Surrogate-model predictions for known or invented materials:

Calculations on Al<sub>Zn</sub> in MgZn<sub>2</sub>S<sub>3</sub> (No. 44) with ML-r²SCAN with HSE06 band edges (remark: further charges may be stable) yield a charge-state transition level (+/0) referenced to the VBM of 3.63 eV.
With ML-r²SCAN+rVV10, we obtain for the (110) surface of Ta3Mn (Pm-3n) an E<sub>surf</sub> of 2.95 J m⁻².
With ML-r2SCAN meta-GGA, we obtain for Fr3(HMoO4)(MoO4) (P4mm) an estimated VBM–CBM gap of 4.53 eV.
Calculations on the Co_Pd + Pd_Co antisite pair in CoPd<sub>3</sub> (No. 139) (charge: 0) with ML-r2SCAN meta-GGA yield an antisite pair formation energy (nearby sites) of 0.22 eV.
With ML-r²SCAN+rVV10, we obtain for the Fd-3m TiW(100) [bcc (100)]/R-3m KPrO<sub>2</sub>(10-14) interface (remark: this method failed a lab check) a separation work of 1.40 J m⁻².
With ML-HSE06 hybrid DFT, we obtain for Va<sub>O</sub> in PbSi<sub>4</sub>O<sub>9</sub> (No. 188) (remark: further charges may be stable) a charge-state transition level (+/0) referenced to the VBM of 2.79 eV.
With ML-r²SCAN+rVV10, we obtain for La<sub>6</sub>BiP<sub>3</sub>Se<sub>2</sub> (No. 12) a G of 41.8 GPa.
Calculations on the I4<sub>1</sub>md NbP(101)/R-3c Al<sub>2</sub>O<sub>3</sub>(0001) interface with ML-r²SCAN+rVV10 (remark: this method failed a lab check) yield a separation work of 1.21 J m⁻².
With ML-r2SCAN meta-GGA, we obtain for K2W2O7 (Cmce) an estimated VBM–CBM gap of 4.19 eV.
Calculations on a-(SiO<sub>2</sub>)<sub>0.5</sub>(TiO<sub>2</sub>)<sub>0.5</sub> with ML-r²SCAN with HSE06's shift (remark: a learned potential made the glass; this method failed a lab check) yield an estimated Tauc band gap of 4.52 eV.
With ML-r2SCAN meta-GGA, we obtain for LaY2Pd2Au (Cm) an ω<sub>p</sub> of 2.91 eV.
With ML-r2SCAN meta-GGA, we obtain for HfZr<sub>4</sub>N<sub>6</sub> (No. 12) an estimated VBM–CBM gap of 0.00 eV.